monoclinic BiVO4(010) covered by BiF3(010) by ML-r2SCAN+rVV10 with HSE06 band edges => valence offset (film less substrate) -1.47 eV
Cu2O(110) covered by ZnSnAs2(110) by ML-r2SCAN+rVV10 with HSE06 band edges => valence offset (film less substrate) 0.53 eV
Fm-3m LaN(100) on Pca21 ZrO2(100), fit 2 by ML-r2SCAN+rVV10 with HSE06 band edges => valence offset (film less substrate) 2.70 eV
MgAl2Se4(0001) covered by BaSnO3(110) by ML-r2SCAN+rVV10 with HSE06 band edges => valence offset (film less substrate) -2.20 eV
R-3m KDyS2(10-14) on Pa-3 MgSe2(100) by ML-r2SCAN+rVV10 with HSE06 band edges (remark: 4f levels left out) => valence offset (film less substrate) -0.39 eV
Cu2ZnSnS4(100) covered by Dy2O3(110) by ML-r2SCAN+rVV10 with HSE06 band edges (remark: 4f levels left out) => valence offset (film less substrate) -1.59 eV
Cu2ZnGeS4(001) covered by Li2Te(110) by ML-r2SCAN+rVV10 with HSE06 band edges => valence offset (film less substrate) -0.34 eV
Sr2TiO4(001) covered by Ba2PdF6(100) by ML-r2SCAN+rVV10 with HSE06 band edges => valence offset (film less substrate) -1.32 eV
4H SiC(10-10) covered by MgF2(110), fit 3 by ML-r2SCAN+rVV10 with HSE06 band edges => valence offset (film less substrate) -5.45 eV
AlN(10-10) covered by AlPO4(10-10) by ML-r2SCAN+rVV10 with HSE06 band edges => valence offset (film less substrate) -3.43 eV
InSe(0001) (P6_3/mmc) covered by NaH(100) by ML-r2SCAN+rVV10 with HSE06 band edges => valence offset (film less substrate) 0.49 eV
NaMgF3(010) covered by GdScO3(100) by ML-r2SCAN+rVV10 with HSE06 band edges (remark: 4f levels left out) => valence offset (film less substrate) 3.25 eV
TaRuSb(110) covered by Cs2PtC2(10-10) by ML-r2SCAN+rVV10 with HSE06 band edges => valence offset (film less substrate) 0.45 eV
CsCl(110) covered by Ag3PO4(110) by ML-r2SCAN+rVV10 with HSE06 band edges => valence offset (film less substrate) 1.57 eV
Y2O3(110) covered by Se(10-10) by ML-r2SCAN+rVV10 with HSE06 band edges => valence offset (film less substrate) 1.76 eV
hexagonal BN(0001) covered by BaMg2P2(10-11) by ML-r2SCAN+rVV10 with HSE06 band edges => valence offset (film less substrate) 3.10 eV
Sr4As2O(101) covered by Ba2Bi2O5(10-1) by ML-r2SCAN+rVV10 with HSE06 band edges => valence offset (film less substrate) -1.97 eV
Sr3SiO(100) covered by V2MoO8(010) by ML-r2SCAN+rVV10 with HSE06 band edges => valence offset (film less substrate) -2.02 eV
cubic CuI(111)B covered by YCuS2(101), fit 3 by ML-r2SCAN+rVV10 with HSE06 band edges => valence offset (film less substrate) -0.75 eV
F-43m ZnTe(110) on R3m In3AsO7(11-20) by ML-r2SCAN+rVV10 with HSE06 band edges => valence offset (film less substrate) 2.53 eV
PoO2(111) covered by Y2GeO5(20-1) by ML-r2SCAN+rVV10 with HSE06 band edges => valence offset (film less substrate) -0.66 eV
TaVO5(100) covered by BaTe(100) by ML-r2SCAN+rVV10 with HSE06 band edges => valence offset (film less substrate) 3.42 eV
Fddd RuAl2(101) on P42/mnm TiO2(100) by ML-r2SCAN+rVV10 with HSE06 band edges => valence offset (film less substrate) 3.20 eV
P-3m1 Er2O2Se(0001) on P3221 SiO2(10-10) by ML-r2SCAN+rVV10 with HSE06 band edges (remark: 4f levels left out) => valence offset (film less substrate) 3.34 eV
Cu2MgSiSe4(010) covered by hexagonal ZnS(0001)A [4H polytype] by ML-r2SCAN+rVV10 with HSE06 band edges => valence offset (film less substrate) -1.11 eV
AlGaN2(100) [wurtzite (11-20)] covered by ZnIn2Te4(100) by ML-r2SCAN+rVV10 with HSE06 band edges => valence offset (film less substrate) 0.94 eV
SrMg2As2(10-11) covered by cubic CdSe(110) by ML-r2SCAN+rVV10 with HSE06 band edges => valence offset (film less substrate) -0.75 eV
InP(110) covered by MgSiAs2(101) by ML-r2SCAN+rVV10 with HSE06 band edges => valence offset (film less substrate) 0.21 eV
Ba2ZnO3(001) covered by MgGeAs2(001), fit 2 by ML-r2SCAN+rVV10 with HSE06 band edges => valence offset (film less substrate) 2.22 eV
Pm-3m KHgF3(100) on R-3m La2GeI2(0001) by ML-r2SCAN+rVV10 with HSE06 band edges => valence offset (film less substrate) -1.09 eV
ZnGa2Se4(001) covered by Zn3P2(001), fit 2 by ML-r2SCAN+rVV10 with HSE06 band edges => valence offset (film less substrate) 1.17 eV
Fm-3m SrF2(110) on Pnnm InS(100) by ML-r2SCAN+rVV10 with HSE06 band edges => valence offset (film less substrate) -1.79 eV